Machine-learning estimates, not calculations

F-43m CdTe(100) on Pm-3m KHgF3(100); ML-predicted r2SCAN+rVV10; W_sep 1.2 J/m2
Fd-3m Ge(111) on F-43m InP(111)B; ML-predicted r2SCAN+rVV10; W_sep 1.8 J/m2
trigonal Ta2C (0001) grown on perovskite NdGaO3 (110); ML-predicted r2SCAN+rVV10 (remark: this method failed a lab check: work of separation); W_sep 2.6 J/m2
tetragonal CuAl2 (110) grown on hexagonal MoC (11-20); ML-predicted r2SCAN+rVV10; W_sep 3.4 J/m2
Pm-3m PdCu3(110) on Ia-3 Dy2O3(110); ML-predicted r2SCAN+rVV10 (remark: this method failed a lab check: work of separation); W_sep 1.7 J/m2
P63/mmc Cr2AlC(0001) on Fm-3m TiN(100); ML-predicted r2SCAN+rVV10; W_sep 2.9 J/m2
tetragonal BiOBr (001) grown on cubic RbF (100); ML-predicted r2SCAN+rVV10; W_sep 0.2 J/m2
P-3m1 HfTe2(0001) on Fm-3m Ir(111); ML-predicted r2SCAN+rVV10; W_sep 1.3 J/m2
hexagonal AuSn (0001) grown on rhombohedral KErTe2 (0001); ML-predicted r2SCAN+rVV10 (remark: this method failed a lab check: work of separation); W_sep 0.7 J/m2
bcc Na (110) grown on trigonal PtSe2 (0001); ML-predicted r2SCAN+rVV10; W_sep 1.1 J/m2
fcc Au (111) grown on orthorhombic V6Si5 (110); ML-predicted r2SCAN+rVV10; W_sep 2.8 J/m2
cubic RuAl (110) grown on β-Mo2N (001); ML-predicted r2SCAN+rVV10; W_sep 3.9 J/m2
trigonal Ti3O (10-10) grown on L12 VIr3 (110); ML-predicted r2SCAN+rVV10; W_sep 5.2 J/m2
cubic ZrMo2 (111) grown on cubic Na2Se (111); ML-predicted r2SCAN+rVV10 (remark: this method failed a lab check: work of separation); W_sep 1.1 J/m2
α-Th (111) grown on cubic ZrIr3 (111); ML-predicted r2SCAN+rVV10; W_sep 4.1 J/m2
Fm-3m La(111) on P-3m1 CaMg2Sb2(0001); ML-predicted r2SCAN+rVV10 (remark: this method failed a lab check: work of separation); W_sep 1.3 J/m2
cubic GaAs (100) grown on cubic CsPbCl3 (100); ML-predicted r2SCAN+rVV10; W_sep 0.7 J/m2
Cmcm HfGe2(021) on P63/mcm Zr5Si3(10-10); ML-predicted r2SCAN+rVV10; W_sep 3.1 J/m2
cubic ZrRu (100) grown on marcasite-type NiSb2 (101); ML-predicted r2SCAN+rVV10; W_sep 3.2 J/m2
orthorhombic TiGe2 (010) grown on rhombohedral ZnGeO3 (0001); ML-predicted r2SCAN+rVV10 (remark: this method failed a lab check: work of separation); W_sep 1 J/m2
tetragonal Ta5Si3 (211) grown on bcc V (110); ML-predicted r2SCAN+rVV10; W_sep 4.5 J/m2
YB6 (111) (calcium hexaboride type) covered by Hf (0001); ML-predicted r2SCAN+rVV10 (remark: this method has passed no lab check, and failed one on pairs that react); W_sep 3.5 J/m2
α-Ta (100) grown on hexagonal ZnO (11-20); ML-predicted r2SCAN+rVV10 (remark: this method failed a lab check: work of separation); W_sep 3.1 J/m2
Fm-3m Pb(111) on Pm-3m LaPb3(111); ML-predicted r2SCAN+rVV10; W_sep 1.1 J/m2